Estimates for ideal, clean interfaces

According to surrogate r2SCAN+rVV10, hexagonal V$_{2}$AlC (0001) on top of tetragonal NbIr (110) has a separation work of 5.6 J m⁻².
At the surrogate r2SCAN+rVV10 level, cubic LaRh$_{2}$ (110) on top of orthorhombic YFeO$_{3}$ (100) (remark: this method failed a lab check: work of separation) shows a separation work of 2.61 J m⁻².
According to surrogate r2SCAN+rVV10, Fe (110)/LaGaO$_{3}$ (120) (remark: this method failed a lab check: a work of adhesion's change between two substrates) has an ideal work of separation (W$_{sep}$) of 1.65 J m⁻².
According to surrogate r2SCAN+rVV10, trigonal Sc$_{2}$C (0001) on top of tetragonal ZrSiO$_{4}$ (100) (remark: this method failed a lab check: work of separation) has a separation work of 2.07 J m⁻².
At the surrogate r2SCAN+rVV10 level, hexagonal TaB$_{2}$ (10$\bar{1}$1) on top of cubic BaF$_{2}$ (110) (remark: this method failed a lab check: work of separation) shows a separation work of 0.87 J m⁻².
According to surrogate r2SCAN+rVV10, hexagonal Ti$_{3}$Al (0001) on top of cubic Co$_{2}$MnGa (110) has a separation work of 4.61 J m⁻².
At the surrogate r2SCAN+rVV10 level, Fm-3m K2Pt(110) on Pnma LaGaO3(001) shows a separation work of 0.89 J m⁻².
At the surrogate r2SCAN+rVV10 level, monoclinic Pd$_{7}$Se$_{2}$ (001) on top of tetragonal V$_{3}$B$_{2}$ (201) shows a separation work of 3.82 J m⁻².
At the surrogate r2SCAN+rVV10 level, cubic HfN (100) on top of hexagonal C (0001) shows a separation work of 0.77 J m⁻².
According to surrogate r2SCAN+rVV10, Fm-3m Al(100) on C2/m Pt3Si(110) has a separation work of 3.84 J m⁻².
According to surrogate r2SCAN+rVV10, tetragonal Y$_{2}$BiO$_{2}$ (103) on top of orthorhombic Ir$_{3}$Si$_{4}$ (100) has a separation work of 1.9 J m⁻².
According to surrogate r2SCAN+rVV10, Cr(110) on SiC(10−10) (4H structure) (remark: this method failed its lab check) has an ideal work of separation (W$_{sep}$) of 3.45 J m⁻².
According to surrogate r2SCAN+rVV10, hexagonal Ni$_{3}$N (10$\bar{1}$1) on top of cubic KH (100) (remark: this method failed a lab check: work of separation) has a separation work of 1.39 J m⁻².
According to surrogate r2SCAN+rVV10, tetragonal V$_{3}$S (110) on top of cubic BP (100) (remark: this method failed a lab check: work of separation) has a separation work of 3.59 J m⁻².
At the surrogate r2SCAN+rVV10 level, cubic BaO (100) on top of monoclinic HfSe$_{3}$ (101) shows a separation work of 0.4 J m⁻².
According to surrogate r2SCAN+rVV10, Zn (0001)/LiAlO$_{2}$ (100) (remark: this method failed a lab check: a work of adhesion's change between two substrates) has an ideal work of separation (W$_{sep}$) of 0.42 J m⁻².